Neural-network predictions for real and hypothetical materials (not first-principles results)

Task: estimate the ML-r2SCAN result for Ir2Si on BAs(110).
Answer: γ<sub>int</sub> 1.16 J/m²

Task: estimate the ML-r2SCAN result for PdZn/GaP(110).
Answer: γ<sub>int</sub> 1.07 J/m²

Task: estimate the ML-r2SCAN result for CuSe<sub>2</sub>/GaP(001).
Answer: γ<sub>int</sub> 0.26 J/m²

Q: What does ML-r2SCAN give for NbRh/BeTe(001)?
A: The γ<sub>int</sub> is 0.86 J/m².

Task: estimate the ML-r2SCAN result for ScNiGa<sub>2</sub>/GaAs(110).
Answer: γ<sub>int</sub> 0.60 J/m²

Q: What does ML-r2SCAN give for Ga on AlAs(110)?
A: The γ<sub>int</sub> is 0.70 J/m².

Task: estimate the ML-r2SCAN result for HfNi<sub>2</sub>Si<sub>2</sub>/Cd<sub>2</sub>SeTe(001).
Answer: γ<sub>int</sub> 0.91 J/m²

Q: What does ML-r2SCAN give for Y/AlAs(110)?
A: The γ<sub>int</sub> is -2.31 J/m².

Task: estimate the ML-r2SCAN result for ErSb on 3C-SiC(001).
Answer: γ<sub>int</sub> 2.18 J/m²

Task: estimate the ML-r2SCAN result for LaSn<sub>3</sub>/4H-SiC(000-1).
Answer: γ<sub>int</sub> 1.45 J/m²

Q: What does ML-r2SCAN give for ErPt<sub>3</sub>/Si(110)?
A: The γ<sub>int</sub> is -0.35 J/m².

Q: What does ML-r2SCAN give for Sr<sub>5</sub>Ge<sub>3</sub>/AlSb(001)?
A: The γ<sub>int</sub> is -0.57 J/m².

Q: What does ML-r2SCAN give for Zr<sub>2</sub>Si/AlGaSb<sub>2</sub>(001)?
A: The γ<sub>int</sub> is 0.56 J/m².

Q: What does ML-r2SCAN give for PdPb<sub>2</sub>/AlAs(001)?
A: The γ<sub>int</sub> is 0.74 J/m².

Q: What does ML-r2SCAN give for Ir<sub>2</sub>Si/BeTe(001)?
A: The γ<sub>int</sub> is 1.19 J/m².

Q: What does ML-r2SCAN give for Be<sub>2</sub>Fe/BeTe(110)?
A: The γ<sub>int</sub> is 2.22 J/m².

Q: What does ML-r2SCAN give for Ni<sub>2</sub>In<sub>3</sub>/β-Ga<sub>2</sub>O<sub>3</sub>(100)?
A: The γ<sub>int</sub> is 1.22 J/m².

Q: What does ML-r2SCAN give for Nb<sub>3</sub>Sn/ZnO(10-10)?
A: The γ<sub>int</sub> is 0.24 J/m².

Task: estimate the ML-r2SCAN result for VAu<sub>2</sub>/AlGaN<sub>2</sub>(000-1).
Answer: γ<sub>int</sub> 1.47 J/m²

Q: What does ML-r2SCAN give for ScGe on CdSe(0001)?
A: The γ<sub>int</sub> is -1.27 J/m².

Q: What does ML-r2SCAN give for NbIr<sub>3</sub>/AlN(0001)?
A: The γ<sub>int</sub> is 2.56 J/m².

Task: estimate the ML-r2SCAN result for Mn<sub>3</sub>GaC/AlGaN<sub>2</sub>(000-1).
Answer: γ<sub>int</sub> 2.42 J/m²

Task: estimate the ML-r2SCAN result for PdH/diamond(001).
Answer: γ<sub>int</sub> 3.51 J/m²

Q: What does ML-r2SCAN give for CoSi<sub>2</sub>/c-BN(001)?
A: The γ<sub>int</sub> is 3.69 J/m².